Surrogate-model predictions for known or invented materials (not first-principles results):

Task: estimate the ML-PBEsol + SOC result for rhombohedral TiNbSnC (#166).
Answer: ρ(300 K) 20 micro-ohm cm

Task: estimate the ML-DFT-r2SCAN result for tetragonal Hf4NiBi2 (#140).
Answer: shear modulus G 52 GPa

Task: estimate the ML-HSE06 + SOC result for GaAs0.25Sb0.75/In0.8125Al0.1875As on InAs0.625P0.375(001) (remark: this method failed a lab check).
Answer: valence band discontinuity ΔE_v (positive if higher in the first layer) 0.6 eV

Q: What does ML-r2SCAN with HSE06 band edges give for Mg-site Co in monoclinic Mg5CdO6 (#12) (remark: further charges may be stable)?
A: The (−1/0) charge transition level above the VBM is 4.3 eV.

Q: What does ML-r2SCAN+rVV10 give for AlP(100) on top of hexagonal MgS(11-20) (remark: this method failed a lab check)?
A: The work of separation per unit area is 1.3 J m-2.

Task: estimate the ML-r2SCAN+rVV10 result for the neutral Ta vacancy in triclinic TaS3 (#2) (Ta-rich chemical potentials).
Answer: E_form 5.0 eV

Task: estimate the ML-r2SCAN+rVV10 result for InAs(100) on top of Cu3NbSe4(100) (remark: this method failed a lab check).
Answer: work of separation per unit area 0.9 J m-2

Task: estimate the ML-r2SCAN+rVV10 result for Al(001) deposited on WSi2(001) (molybdenum disilicide type) (remark: this method failed a lab check).
Answer: interface separation energy 2.5 J m-2